Machine-learning estimates, not calculations

ML-predicted r²SCAN+rVV10 run on P6222 NbGe2(10-10) covered by P4/mmm PdHg(101) finished: work of separation = 2.26 J/m^2